titanium vanadium indium carbide (Ti3VIn2C2) [P3m1]
functional: ML-DFT-r2SCAN
ferromagnetic stabilization energy relative to the lowest competing magnetic order: -3 meV per magnetic atom

HfNi12B6 [P-6m2]
functional: ML-DFT-r2SCAN
ferromagnetic stabilization energy relative to the lowest competing magnetic order: 2 meV per magnetic atom

MnRh2Ga2Al2 intermetallic [P4mm]
functional: ML-DFT-r2SCAN
ferromagnetic stabilization energy relative to the lowest competing magnetic order: -24 meV per magnetic atom

Zr2Sc4Nb3Ni2Ag [P4/mmm]
functional: ML-DFT-r2SCAN
ferromagnetic stabilization energy relative to the lowest competing magnetic order: -2 meV per magnetic atom